ML-DFT-r2SCAN gives CuZr2O5 in P212121 (temp. 300 K) a lattice thermal diffusivity αL of 1.31 mm²/s.
ML-r²SCAN+U gives BaSb2O4 in Pnma (temp. 300 K) a lattice thermal diffusivity αL of 1.21 mm²/s.
ML-r²SCAN+rVV10 predicts that CuZnF4 in P21/c (temp. 300 K) has a lattice thermal diffusivity αL of 1.40 mm²/s.
ML-DFT-r2SCAN predicts that BaCu2(SiO3)2F2 in Cmcm (temp. 300 K) has a lattice thermal diffusivity αL of 1.36 mm²/s.